Estimates, from a fitted model

For each compound: ML-estimated C12 [GPa]; ML-estimated melting temperature T_m [kelvin]
NaCaF3: 29 1274
Be3P2: 47 1981
TiSi3Ge4: 54 997
NaCdF3: 39 1107
tetragonal BaCdTe2 (space group I-42d): 28 1295
cubic K0.2Li0.8 (space group Im-3m): 7.1 410
cubic Mo3Sb4.63Te2.37 (space group Im-3m): 71 1512
Fe5.86Ni1.14: 130 1568
ordered K0.5Cs0.5Br: 6.6 908
tetragonal RbLa3In11 (space group P4/mmm): 32 1205
Ge3Mn2Al18: 52 1034
Nb2N0.782Ni0.138: 160 2210
Ag0.972Au0.028: 90 1196
Sc0.2Ti0.8: 76 1702
Ru3Ge: 190 1875
Bi1.92Sr0.08CuS4: 29 983
Cd0.8Sn0.2F2: 60 1090
Fe0.64Ni0.36: 110 1501
Y0.11Hf0.89O1.909: 140 2470
Ge0.9Sn0.1Te: 18 823
NdOCo4: 110 1653
MnBO3: 120 1542
CuGa2O4: 140 1599
Ar0.8Ti0.2: 5.3 273